# Predictions of a model fitted to DFT for known or invented materials (not calculations)

With ML-r2SCAN meta-GGA, we obtain for YAlS$_{2}$ (space group R$\bar{3}$m, #166) (temperature: 300) an isotopically pure average lattice thermal conductivity at 300 K (r2SCAN, BTE) of 3.9 W m-1 K-1.

With ML-r2SCAN+rVV10, we obtain for Tm2PoS2 (space group Immm) (temperature: 300) an isotopically pure average lattice thermal conductivity at 300 K (r2SCAN, BTE) of 4.3 W m-1 K-1.

Calculations on copper sulfate (CuSO$_{4}$) (space group P$\bar{1}$, #2) (T = 300 K) with ML-r2SCAN meta-GGA yield a lattice contribution to thermal conductivity in the isotopically pure limit of 2.40 W m-1 K-1.

Calculations on calcium pyrovanadate (Ca$_{2}$V$_{2}$O$_{7}$) (space group P$\bar{1}$, #2) with ML-r2SCAN+rVV10 yield an isotopically pure average lattice thermal conductivity at 300 K (r2SCAN, BTE) of 2.44 W m-1 K-1.

With ML-r2SCAN+rVV10, we obtain for HgSnS$_{3}$ (space group C222$_{1}$, #20) (T = 300 K) a lattice contribution to thermal conductivity in the isotopically pure limit of 0.74 W m-1 K-1.

With ML-r2SCAN meta-GGA, we obtain for Fr$_{2}$Al$_{2}$OSe$_{3}$ (space group P$\bar{1}$, #2) (temperature: 300) an isotopically pure average lattice thermal conductivity at 300 K (r2SCAN, BTE) of 0.51 W m-1 K-1.

With ML-r2SCAN meta-GGA, we obtain for BGa$_{2}$FeO$_{6}$ (space group P$\bar{1}$, #2) (temperature: 300) an isotopically pure average lattice thermal conductivity at 300 K (r2SCAN, BTE) of 11.3 W m-1 K-1.

With ML-r2SCAN meta-GGA, we obtain for PdPo$_{7}$O$_{16}$ (space group P$\bar{1}$, #2) (temperature: 300) an isotopically pure average lattice thermal conductivity at 300 K (r2SCAN, BTE) of 1.52 W m-1 K-1.

With ML-r2SCAN meta-GGA, we obtain for Fr$_{3}$ScF$_{6}$ (space group Fm$\bar{3}$m, #225) an isotopically pure average lattice thermal conductivity at 300 K (r2SCAN, BTE) of 0.77 W m-1 K-1.

Calculations on La$_{2}$GaBO$_{6}$ (space group P2$_{1}$/c, #14) (temperature: 300) with ML-r2SCAN meta-GGA yield an isotopically pure average lattice thermal conductivity at 300 K (r2SCAN, BTE) of 3.9 W m-1 K-1.

Calculations on RbY$_{2}$Ag$_{3}$Te$_{5}$ (space group Cmcm, #63) (temperature: 300) with ML-r2SCAN meta-GGA yield an isotopically pure average lattice thermal conductivity at 300 K (r2SCAN, BTE) of 0.60 W m-1 K-1.

With ML-r2SCAN meta-GGA, we obtain for Cs3Cr2O8H (space group C2/c) (at 300 K) a lattice contribution to thermal conductivity in the isotopically pure limit of 0.58 W m-1 K-1.